formula & symmetry & theory & result \\
\hline
Ta2NiS6 & P-31m & ML-r2SCAN+rVV10 & Young's modulus 65 GPa \\
AlVCo₂ & Pmna, No. 53 & ML-DFT-r2SCAN & spin polarisation P(EF) 97 % \\
V₂Nb₃B₆ & Cmmm, No. 65 & ML-DFT-r2SCAN & ρ0λ product 12.9 ×10⁻¹⁶ Ω m² \\
Pb₂Cu₂Ba₃C₄ & P3̄m1, No. 164 & ML-DFT-r2SCAN & Poisson ratio 0.281 \\